# Neural-network predictions for possibly hypothetical materials

ZrAu3 (#65), (511)-oriented surface by ML-r2SCAN → surface energy 1.23 J/m2